# Estimates from a network trained on simulations for real and hypothetical materials (not calculations)

Formula & Symmetry & Method & Optical dielectric constant \\
\hline
orthorhombic Mg3Fe2O8 & Cmce & ML-hybrid DFT (HSE06) & 5.1 \\